Compound	Space group	Theory	Onset of direct absorption at 1 per μm [eV]
KNa2YBr6	R3, #146	ML-r²SCAN+rVV10 shifted to the HSE06 gap	5.79
delta-Gd6UO12	-	ML-r²SCAN shifted to the HSE06 gap	4.07
Tl2CaSe2	P-3m1, #164	ML-r²SCAN shifted to the HSE06 gap	2.13
Mn2CoSbO6	P2_1/c, #14	ML-r²SCAN+U shifted to the HSE06 gap	3.51